Estimates for ideal, clean interfaces

* β-TeO3 (10-11) covered by bcc Mo (110): ML-predicted r²SCAN+rVV10 (remark: this method failed a lab check: work of separation) ideal work of separation (W_sep) 5.45 J/m^2
* orthorhombic Bi2TeO5 (100) covered by orthorhombic RuP2 (010): ML-predicted r²SCAN+rVV10 ideal work of separation (W_sep) 0.72 J/m^2
* P63/mmc Cd(10-10) on F-43m InP(110): ML-predicted r²SCAN+rVV10 (remark: this method failed a lab check: work of separation) ideal work of separation (W_sep) 0.82 J/m^2
* P4/nmm Ta2Se(001) on P63/mmc AlTi4N3(0001): ML-predicted r²SCAN+rVV10 ideal work of separation (W_sep) 2.2 J/m^2